Rough figures, taken from calculations and perturbed at random

compound & symmetry & system & method & remark & result \\
\hline
rutile germanium(IV) oxide & P4$_{2}$/mnm, No. 136 & $\mathrm{Ni_{i}}$ migration, +2 charge state, unpaired electrons: 2 & approximate hybrid DFT (HSE06) & By the program's test, r2SCAN's top is a crossing of two electronic states, and not a smooth saddle & migration barrier along [0 0 1] 1.04 eV \\
C & Fd-3m & N on C's site next to interstitial C & approximate hybrid DFT (HSE06) & - & acceptor ionization energy (0/1-) 3.76 eV \\
GaP & F-43m & Pt migration by the interstitial mechanism, zinc-blende, charge 0 & approximate DFT (r2SCAN) & - & 3D migration barrier 0.47 eV \\
Ge (germanium) & - & $\mathrm{In_{Ge}}$-$\mathrm{F_{i}}$ associate & approximate hybrid DFT (HSE06) & - & association energy for E$_{F}$ at the VBM (isolated defects minus complex) 0.52 eV \\
monoclinic HfO2 & P21/c & Sn on Hf's site next to a vacancy of Hf & approximate hybrid DFT (HSE06) & Sn_Hf–v_Hf(-4) may not be converged; Sn_Hf–v_Hf can rearrange into a lower defect; v_Hf(-4) may not be converged & association energy for $\mathrm{Sn_{Hf}}$[0] + $\mathrm{V_{Hf}}$[4-] ⇌ ($\mathrm{Sn_{Hf}}$-$\mathrm{V_{Hf}}$)[4-] (isolated defects minus complex) -0.16 eV \\
α-quartz silicon(IV) oxide & - & $\mathrm{V_{Si}}$-$\mathrm{Li_{i}}$ associate & approximate hybrid DFT (HSE06) & the atom fills the vacancy; v_Si–Li_i(-3) may not be converged & (2-/3-) CTL below the CBM 2.91 eV \\
Ga2O3 & C2/m & N migration by the interstitial mechanism, β-phase, charge +1, unpaired electrons: 2 & approximate DFT (r2SCAN) & If the spin changes on the way, to 0 unpaired electrons, the barrier in r2SCAN could be as low as 1.16 eV, or lower if opposite spins part; If the spin changes on the way, to 0 unpaired electrons, the barrier in HSE06 could be as low as 1.17 eV, or lower if opposite spins part; In r2SCAN, in the smaller cell, this record's own spin lies at only 1.11 eV at the highest saddle of the path with 0 unpaired electrons & migration barrier along [0 1 0] 1.74 eV \\
Al2O3 & R-3c & P migration by the interstitial mechanism, corundum, charge -1 & approximate DFT (r2SCAN) & - & 3D migration barrier 0.42 eV \\
bixbyite yttrium sesquioxide & - & $\mathrm{Al_{Y}}$-$\mathrm{Zr_{Y}}$ associate & approximate hybrid DFT (HSE06) & - & association energy for $\mathrm{Al_{Y}}$[0] + $\mathrm{Zr_{Y}}$[0] ⇌ ($\mathrm{Al_{Y}}$-$\mathrm{Zr_{Y}}$)[0] (isolated defects minus complex) 0.21 eV \\
monoclinic ZrO2 & P21/c & Ta on Zr's site next to interstitial H & approximate hybrid DFT (HSE06) & - & association energy for neutral defects (isolated defects minus complex) 2.45 eV \\
Si (elemental silicon) & - & $\mathrm{Pt_{Si}}$-$\mathrm{F_{i}}$ associate & approximate hybrid DFT (HSE06) & at or just beyond a band edge in HSE06 & (1-/2-) CTL below the CBM -0.33 eV \\
zircon-type ZrSiO$_{4}$ & I4$_{1}$/amd, No. 141 & $\mathrm{Sb_{i}}$ migration, -1 charge state & approximate DFT (r2SCAN) & - & migration barrier along [0 0 1] 0.26 eV \\
InGaZnO$_{4}$ (indium gallium zinc oxide) & P2/m, No. 10 & $\mathrm{Ga_{Zn}}$-$\mathrm{W_{In}}$ associate, compositionally ordered alloy & approximate hybrid DFT (HSE06) & - & association energy for neutral defects (isolated defects minus complex) -0.1 eV \\
4H-carborundum & - & $\mathrm{B_{Si}}$-$\mathrm{F_{i}}$ associate & approximate hybrid DFT (HSE06) & B_Si–F_i can rearrange into a lower defect & association energy for $\mathrm{B_{Si}}$[1-] + $\mathrm{F_{i}}$[1+] ⇌ ($\mathrm{B_{Si}}$-$\mathrm{F_{i}}$)[0] (isolated defects minus complex) 1.9 eV \\
WSe2 & P63/mmc & Ar migration by the interstitial mechanism, bulk 2H, charge 0 & approximate DFT (r2SCAN) & r2SCAN's barrier changed by -0.32 eV from the smaller supercell to the larger, so it may not be converged in the cell's size & ΔE$_{m}$ for migration in the (0 0 1) plane 1.8 eV \\
GaN (gallium mononitride) & - & $\mathrm{Li_{Ga}}$-$\mathrm{F_{i}}$ associate & approximate hybrid DFT (HSE06) & Li_Ga–F_i(0) can rearrange into a lower defect; Li_Ga–F_i can rearrange into a lower defect; F_i can rearrange into a lower defect & association energy for $\mathrm{Li_{Ga}}$[1-] + $\mathrm{F_{i}}$[1+] ⇌ ($\mathrm{Li_{Ga}}$-$\mathrm{F_{i}}$)[0] (isolated defects minus complex) 2.06 eV \\
2H-tungsten(IV) sulfide & - & $\mathrm{N_{S}}$-$\mathrm{N_{S}}$ associate & approximate hybrid DFT (HSE06) & N_S–N_S(-2) has its parts in two layers & association energy for E$_{F}$ at the CBM (isolated defects minus complex) 0.08 eV \\
bixbyite scandium sesquioxide & - & $\mathrm{N_{O}}$-$\mathrm{Si_{Sc}}$ associate & approximate hybrid DFT (HSE06) & - & association energy for E$_{F}$ at midgap (isolated defects minus complex) 0.48 eV \\
wurtzite AlN & P63mc & Ti on Al's site next to interstitial H & approximate hybrid DFT (HSE06) & - & association energy for $\mathrm{Ti_{Al}}$[1-] + $\mathrm{H_{i}}$[1-] ⇌ ($\mathrm{Ti_{Al}}$-$\mathrm{H_{i}}$)[2-] (isolated defects minus complex) 0.07 eV \\
Cu2O & Pn-3m & Mo migration by the interstitial mechanism, cuprite, charge +2 & approximate DFT (r2SCAN) & The search reached its limit of time before it had tried every likely hop, so a lower path is likelier than usual & 3D migration barrier 1.75 eV \\
zircon-type hafnium(IV) silicate & - & $\mathrm{B_{Si}}$-$\mathrm{V_{O}}$ associate & approximate hybrid DFT (HSE06) & - & (0/1-) CTL below the CBM 2.19 eV \\
ordered Hf$_{0.5}$Zr$_{0.5}$O$_{2}$ & Pc, No. 7 & $\mathrm{Ti_{Hf}}$-$\mathrm{Y_{Hf}}$ associate, compositionally ordered alloy & approximate hybrid DFT (HSE06) & - & association energy for $\mathrm{Ti_{Hf}}$[1-] + $\mathrm{Y_{Hf}}$[1-] ⇌ ($\mathrm{Ti_{Hf}}$-$\mathrm{Y_{Hf}}$)[2-] (isolated defects minus complex) -0.17 eV \\
bixbyite diindium trioxide & Ia$\bar{3}$, No. 206 & $\mathrm{Cl_{i}}$ migration, +1 charge state & approximate DFT (r2SCAN) & - & 3D migration barrier 1.55 eV \\
GaAs (gallium monoarsenide) & - & $\mathrm{Ga_{As}}$-$\mathrm{O_{As}}$ associate & approximate hybrid DFT (HSE06) & - & association energy for $\mathrm{Ga_{As}}$[2-] + $\mathrm{O_{As}}$[1+] ⇌ ($\mathrm{Ga_{As}}$-$\mathrm{O_{As}}$)[1-] (isolated defects minus complex) 1.4 eV \\